This document contains no calculations or measurements, only machine-learned estimates of what each named method would give. Some random noise has been added.

Density functional theory with surrogate r²SCAN puts the work of separation after relaxation for iridium(111) on hafnium oxide (101) (tetragonal zirconia type) with 6.7 fluorine atoms per square nanometre where the two meet (remark: not checked against measurements) at 1.3 J/m2.
The surrogate r²SCAN value of the interfacial work of separation (both surfaces relaxed, impurity retained by the one that binds it more strongly) for a layer of palladium(001) on a substrate of cubic perovskite-type strontium molybdate(IV) (110) with a sheet density of 1.0e15 phosphorus atoms per cm² sandwiched between them (remark: not checked against measurements) is about 0.98 J/m2.
The short answer is that the surrogate r²SCAN relaxed film-substrate work of separation for the potassium(110)/calcium hexaboride-type lanthanum hexaboride (111) interface after the addition of 1.2e15 boron atoms per square centimetre (remark: not checked against measurements) is 1.86 J/m2.
In surrogate r²SCAN, the interfacial work of separation (both surfaces relaxed, impurity retained by the one that binds it more strongly) associated with gold(111) on Sr-terminated orthorhombic perovskite-type strontium hafnate (101) with fluorine at an areal density of 5.3 nm^-2 where the two meet (remark: not checked against measurements) is 0.87 J/m2.
For reference, the surrogate r²SCAN+rVV10 work of adhesion (energy per area to part the interface into relaxed surfaces, leaving the impurity where the energy is lower) for the zinc(0001)/anti-CdI2-type tantalum hemicarbide (01-12) stack with chlorine at 0.13 monolayer coverage between the layers (remark: this method has passed no lab check, and failed one on pairs that react) is 1.88 J/m2.
Note that the surrogate r²SCAN+rVV10 separation energy per unit area (after relaxation, impurity kept on the side that minimizes the energy) for the tin(100)/Co2Si-type dinickel silicide (210) stack with 9.7 atoms/nm² of boron between the layers (remark: this method has passed no lab check, and failed one on pairs that react) is 1.5 J/m2.
We consider Pt3Sn(111) in contact with Pd-terminated delafossite-type PdCoO2(0001) across an interface containing 5.6e14 carbon atoms per square centimetre (remark: not checked against measurements), for which the surrogate r²SCAN relaxed interfacial work of separation is about 3.11 J/m2.
The separation energy per unit area (after relaxation, impurity kept on the side that minimizes the energy) for the AgMg(110)/aluminium diboride-type scandium diboride (10-11) junction incorporating 4.8 atoms of chromium per square nanometre (remark: not checked against measurements), according to surrogate r²SCAN, is about 2.0 J/m2.
Question: For an overlayer of tantalum(110) on zirconia(101) (tetragonal zirconia type) with oxygen impurities at 1.0e15 cm⁻² at the buried interface (remark: not checked against measurements), what is the relaxed adhesion energy (work per area to split the interface, minimized over which surface keeps the impurity) in surrogate r²SCAN? Answer: 1.4 J/m2.
Surrogate r²SCAN relaxed work of adhesion for the vanadium(110)/bixbyite-type yttrium oxide (110) boundary decorated with silicon at an areal density of 11.4 nm^-2 (remark: not checked against measurements): about 1.1 J/m2.
The surrogate r²SCAN+rVV10 prediction for the relaxed work of separation (cost per unit area of detaching the film, with the impurity on the more favourable face) of ζ-Fe2N-type dimolybdenum carbide (110) coated with thallium(0001), with an amount of chlorine equivalent to 0.45 ML at the boundary (remark: this method has passed no lab check, and failed one on pairs that react) is 0.64 J/m2.
Next is the indium(101)-on-MoSi-terminated A15-type trimolybdenum silicide (001) interface carrying chlorine impurities at 5.1e14 cm⁻² (remark: this method has passed no lab check, and failed one on pairs that react), where surrogate r²SCAN+rVV10 puts the relaxed separation work (lower of the values for leaving the impurity on the film or on the substrate) at 0.82 J/m2.
Within surrogate r²SCAN, the work of separation after relaxation for CuAu(101) on tantalum nitride (110) (rock salt type) with a sheet density of 6.1e14 oxygen atoms per cm² trapped beneath the film (remark: not checked against measurements) comes to 0.4 J/m2.
Modelling the platinum(111)/gallium oxide (100) (β-gallia type) stack with 0.19 ML of oxygen between the layers (remark: this method failed a lab check: a work of adhesion's change between two substrates) with surrogate r²SCAN+rVV10, one finds that the relaxed separation work (lower of the values for leaving the impurity on the film or on the substrate) is about 0.4 J/m2.
Next is the molybdenum(110)/CrB-type vanadium monoboride (101) stack with manganese at a dose of 1.4e15 cm^-2 between the layers (remark: this method has passed no lab check, and failed one on pairs that react), where surrogate r²SCAN+rVV10 puts the work of separation after relaxation at 5.43 J/m2.
If you need the relaxed separation work (lower of the values for leaving the impurity on the film or on the substrate) for gold(111) deposited over nitrogen at an areal density of 11.8 nm^-2 on Re-terminated rhenium diboride-type rhenium diboride (0001) (remark: this method has passed no lab check, and failed one on pairs that react), surrogate r²SCAN+rVV10 gives 1.64 J/m2.
